Machine-learning estimates, not calculations

AlN, diffusion of interstitial ruthenium, triply positive
functional: ML-predicted r2SCAN meta-GGA
migration barrier: 2.55 eV

4H-SiC, vanadium dopant on a silicon site next to a germanium dopant on a carbon site
functional: ML-estimated HSE06 hybrid DFT
binding energy (p-type limit, E_F = E_v, energy released on pairing): 0.58 eV

HfO2 [Pca21], Ag on Hf's site next to interstitial Cr
functional: ML-estimated HSE06 hybrid DFT
binding energy (n-type limit, E_F = E_c, energy released on pairing): -0.42 eV

GaN, diffusion of interstitial manganese, triply positive
functional: surrogate r2SCAN meta-GGA
migration barrier: 1.33 eV

α-SnO, arsenic-aluminum pair (As_O–Al_Sn)
functional: surrogate HSE06 hybrid DFT
remark: shallow levels aren't counted
charge-state transition level (+/0) referenced to the VBM: 0.1 eV

quartz (SiO₂) [P3₂21], hydrogen-aluminum pair (Hᵢ–Al_Si)
functional: surrogate HSE06 hybrid DFT
remark: shallow levels aren't counted
charge-state transition level (0/2-) referenced to the VBM: 6.41 eV

ZrSiO₄ [I4₁/amd], potassium-boron pair (K_Zr–B_Zr)
functional: surrogate HSE06 hybrid DFT
remark: shallow levels aren't counted
charge-state transition level (2-/3-) referenced to the VBM: 2.4 eV

tetragonal SrTiO₃, magnesium-beryllium pair (Mg_Ti–Be_Sr)
functional: ML-HSE06 hybrid DFT
binding energy (Be_Sr⁰ + Mg_Ti²⁻ -> (Be_Sr–Mg_Ti)²⁻, energy released on pairing): 0.12 eV